Neural-network predictions for real and hypothetical materials:

formula & space group & theory & remark & result \\
\hline
Ni2CuZn2O & Pnma & ML-r²SCAN & - & shear modulus 46.9 GPa \\
Zn$_3$O$_4$ & P4$_1$ & ML-r2SCAN+U & - & bulk modulus 141 GPa \\
Hf2ScP & Cmcm & ML-r²SCAN & - & shear modulus 70 GPa \\
GdTaO4 & C2/c & ML-r2SCAN, quasi-harmonic to first order & - & direction-averaged linear expansion coefficient α$_L$(300 K) computed with the r2SCAN functional 8.9 ppm/K \\
amorphous Ge49As8Se43 & - & ML-r2SCAN+D3 & a learned potential made the glass & predicted band gap excluding tail states 1.38 eV \\
MgLi$_3$Na$_3$Cl$_8$ & P6$_3$ & ML-r2SCAN+U+rVV10 & - & hole effective mass m$_p$* 4.2 m0 \\
Mg$_2$N & R-3m & ML-r²SCAN & - & predicted electronic band gap 0.00 eV \\
Ag$_2$ScMg & P-6m2 & ML-r²SCAN & - & predicted electronic band gap 0.00 eV \\